Surrogate-model predictions

tetragonal dititanium nitride (111)/CsCl-type SmRh(100) junction
functional: ML-estimated r²SCAN+rVV10
work of separation: 4.2 J/m²